These calculated values have been blurred a little, so none is exact.

Applied to phosphorus occupying the arsenic site at the boundary between the In0.25Ga0.75As layer and the underlying GaAs(001) (0.78×10¹⁴ per cm²), approximate r2SCAN gives the bulk-to-interface segregation energy ΔE_seg (In0.25Ga0.75As bulk reference) as about 0.02 eV.
Within approximate r2SCAN+rVV10 with HSE06 band edges, the valence band lineup (PtO2 measured from arsenene) for an arsenene/PtO2 heterobilayer (remark: this method failed a lab check: barrier for holes) comes to about -2.10 eV.
For an As atom occupying a Te lattice site paired with a P atom occupying a Te lattice site (As(Te)–P(Te)) in CdTe, we find the approximate r2SCAN metastable trap level Et − Ev (0/-) to be about 0.0 eV.
The value we adopt for the approximate HSE06 binding energy of the complex (neutral pair from neutral constituents, energy cost of separating the pair) of S on Ge's site next to Si on Ge's site in diamond-cubic Ge (Fd-3m) is -0.02 eV.
The entry for In substituting for Al or Ga at the Al0.25Ga0.75N/GaN(0001) interface (2.85×10¹⁴ per cm²) records the approximate HSE06 band offset shift (Al0.25Ga0.75N − GaN) as -0.12 eV.
Density functional theory with approximate HSE06 puts the trap level Et − Ev (2+/+) for Zn on Al's site next to Zr on Al's site in alpha-Al2O3 (R-3c) at about -0.40 eV.
Method: approximate HSE06; property: binding energy of the complex (neutral pair from neutral constituents, energy cost of separating the pair); structure: an O atom occupying an As lattice site paired with an Al vacancy (O(As)–V(Al)) in AlAs (remark: v_Al can rearrange into a lower defect); value: 2.84 eV.
Note that the approximate r2SCAN with HSE06 band edges barrier height ΦBp for the NiAl/c-BN(110) interface (remark: this method failed its lab check) is about 3.2 eV.
The value we adopt for the approximate HSE06 binding energy of the complex (neutral pair from neutral constituents, energy cost of separating the pair) of Ga on Zn's site next to Ga on Zn's site in wurtzite ZnO (P63mc) is -0.5 eV.
Entry for a Cl atom occupying a S lattice site paired with a Mo vacancy (Cl(S)–V(Mo)) in molybdenite (MoS2) (P63/mmc, hexagonal): approximate HSE06 binding energy of the complex (neutral pair from neutral constituents, energy cost of separating the pair) = 2.80 eV.
Checked the approximate r2SCAN (VASP, on a learned potential's structure, coarse mesh) segregation energy per point defect for a (10-13) GB in Ru with C inserted in interstice 1 and got -1.3 eV.
The approximate HSE06 result for the metastable trap level Et − Ev (-/2-) of a Mg atom occupying an In lattice site paired with a Mg atom occupying an In lattice site (Mg(In)–Mg(In)) in cubic In2O3 is 1.4 eV.
For Co(i) diffusion in rhombohedral Al2O3 (R-3c, rhombohedral, corundum, q = +1, unpaired electrons: 2), we find the approximate r2SCAN upper limit on E_mig for 3D diffusion to be 3.32 eV.
This section concerns a WTeS/PtSeS heterobilayer (remark: this method failed a lab check: barrier for holes), whose valence band lineup (PtSeS measured from WTeS) in approximate r2SCAN+rVV10 with HSE06 band edges is -0.42 eV.
